These calculated values have been blurred a little, so none is exact.

The approximate DFT-HSE06 data give the solute partitioning energy from silicon into Si0.5Ge0.5 for substitutional Al on Ge or Si sites at the Si0.5Ge0.5/Si(001) interface (1.69 x 10^14 cm^-2) (remark: the alloy is an ordered stand-in) as about -0.41 eV.
The table lists the approximate DFT-HSE06 E_seg (from bulk Ge) for Pb substituting for Ge or Si at the interface of Ge grown on Si0.25Ge0.75(001) (1.59 x 10^14 cm^-2) (remark: the alloy is an ordered stand-in) as about 0.06 eV.
The approximate r2SCAN+rVV10 work of separation W_sep for F-43m GaP(111)B/R-3 YI3(0001) is about 0.18 J/m².
Modelling the O–Al complex (O_i–Al_Y) in bixbyite Y2O3 with approximate DFT-HSE06, one finds that the Eb (neutral pair from neutral constituents, energy cost of separating the pair) is 0.6 eV.
For the bulk-to-site segregation energy of a-Mo0.33Si0.67/Si interface model 3 with Sn_Si in plane 5 (site 1, 4 Si in the first shell), approximate r2SCAN (VASP, relaxed, k points: 4, spin orbit: False) yields about -0.10 eV.
